Al with Au in solid solution (400 K)
functional: ML-r²SCAN
free energy of grain boundary segregation: -0.47 eV

Ag with Hf in solid solution (500 K)
functional: ML-r²SCAN
free energy of grain boundary segregation: -0.10 eV

V in Pd at 700 K
functional: ML-r²SCAN
free energy of grain boundary segregation: -0.08 eV

Ta with Br in solid solution (750 K)
functional: ML-r²SCAN
free energy of grain boundary segregation: -1.54 eV

Ni with Re in solid solution (400 K)
functional: ML-r²SCAN
free energy of grain boundary segregation: -0.16 eV

Mg in Cu at 900 K
functional: ML-r²SCAN
free energy of grain boundary segregation: -0.44 eV

Ni with Ir in solid solution (750 K)
functional: ML-r²SCAN
free energy of grain boundary segregation: -0.21 eV

Al with P in solid solution (550 K)
functional: ML-r²SCAN
free energy of grain boundary segregation: -0.59 eV

Pd in an hcp Co matrix (T = 400 K)
functional: ML-r²SCAN
free energy of grain boundary segregation: -0.27 eV

Mo with In in solid solution (800 K)
functional: ML-r²SCAN
free energy of grain boundary segregation: -0.90 eV

Cu with Mg in solid solution (850 K)
functional: ML-r²SCAN
free energy of grain boundary segregation: -0.44 eV

Al with Mg in solid solution (550 K)
functional: ML-r²SCAN
free energy of grain boundary segregation: -0.32 eV

Mo with Tl in solid solution (550 K)
functional: ML-r²SCAN
free energy of grain boundary segregation: -1.37 eV

Al with Au in solid solution (650 K)
functional: ML-r²SCAN
free energy of grain boundary segregation: -0.44 eV

Zr in Ru at 600 K
functional: ML-r²SCAN
free energy of grain boundary segregation: -0.64 eV

Ru with Co in solid solution (600 K)
functional: ML-r²SCAN
free energy of grain boundary segregation: -0.33 eV

Co with H in solid solution (750 K)
functional: ML-r²SCAN
free energy of grain boundary segregation: -0.21 eV

Hg in Al at 800 K
functional: ML-r²SCAN
free energy of grain boundary segregation: -0.42 eV

Al with Sn in solid solution (550 K)
functional: ML-r²SCAN
free energy of grain boundary segregation: -0.67 eV

W with Hf in solid solution (500 K)
functional: ML-r²SCAN
free energy of grain boundary segregation: -0.67 eV

Pt with Bi in solid solution (850 K)
functional: ML-r²SCAN
free energy of grain boundary segregation: -0.66 eV

W with Li in solid solution (400 K)
functional: ML-r²SCAN
free energy of grain boundary segregation: -0.85 eV

As in Cu at 900 K
functional: ML-r²SCAN
free energy of grain boundary segregation: -0.58 eV

Se in Ru at 850 K
functional: ML-r²SCAN
free energy of grain boundary segregation: -1.19 eV

Al with Sc in solid solution (400 K)
functional: ML-r²SCAN
free energy of grain boundary segregation: -0.40 eV

Ru with La in solid solution (900 K)
functional: ML-r²SCAN
free energy of grain boundary segregation: -1.58 eV

Au with Pt in solid solution (550 K)
functional: ML-r²SCAN
free energy of grain boundary segregation: -0.06 eV

O in Ni at 750 K
functional: ML-r²SCAN
free energy of grain boundary segregation: -1.29 eV

Ti with Pt in solid solution (700 K)
functional: ML-r²SCAN
free energy of grain boundary segregation: -0.42 eV

Au with S in solid solution (400 K)
functional: ML-r²SCAN
free energy of grain boundary segregation: -0.72 eV

Mo with Tc in solid solution (600 K)
functional: ML-r²SCAN
free energy of grain boundary segregation: -0.37 eV

Ag with Tc in solid solution (800 K)
functional: ML-r²SCAN
free energy of grain boundary segregation: -0.03 eV